Within ML-r2SCAN+rVV10, glassy Si-Nb-O-N (cation ratio Si:Nb = 94:6, N/(N+O) = 0.62) (remark: a learned potential made the glass) is found to have a formation energy of -1.69 eV/atom. Within ML-r2SCAN+rVV10, amorphous Sb53Ge10Se37 (remark: a learned potential made the glass) is found to have a density of 5.53 g/cm³. a film of TiSb$_{2}$ on c-BN(001) was studied in ML-DFT-r2SCAN, where its interface energy equals 3.82 J/m². triclinic Si$_{2}$SnGe$_{3}$Te$_{9}$ (P$\bar{1}$) was studied in ML-DFT-r2SCAN, where its electronic permittivity by r2SCAN equals 11.2. the WSe$_{2}$ monolayer–Si$_{x}$Zr$_{1-x}$O$_{2}$ (x = 0.7) interface was studied in ML-r2SCAN with hybrid band edges (remark: a learned potential made the glass; this method failed a lab check), where its electron barrier equals 1.75 eV. monoclinic Cu$_{2}$NiTiO$_{4}$ (C2/m) was studied in ML-r2SCAN+U and HSE06, where its electronic permittivity equals 5.96. the junction between Ca$_{0.5}$Pb$_{0.5}$Zr$_{0.5}$Hf$_{0.5}$O$_{3}$ and SrTiO$_{3}$, (001) orientation, at the in-plane lattice constant of BaSnO$_{3}$ was studied in an ML model of a dielectric-dependent hybrid+SOC (remark: this method failed a lab check), where its electron barrier from the first layer into the second equals -1.88 eV. Bi(0001)/Ca-terminated CaTiO$_{3}$(010) was studied in ML-r2SCAN+rVV10 with HSE06 band edges, where its electron barrier equals 2.04 eV. Within ML-r2SCAN+rVV10, R32 Ni3S2(10-11) on P-3m1 HfS2(0001) (remark: this method failed a lab check) is found to have a work of separation of 0.49 J/m². Within ML-DFT-r2SCAN, cubic DyNiBi (F$\bar{4}$3m) is found to have a bulk modulus of 91 GPa. Within ML-r2SCAN+rVV10, triclinic Li$_{6}$La$_{5}$Y$_{10}$Ag$_{9}$Te$_{30}$ (P1) is found to have a hole mass of 0.55 m_e. bilayer Ni(OH)2 was studied in ML-r2SCAN+rVV10 (remark: this method failed a lab check), where its work of separation equals 0.643 J/m².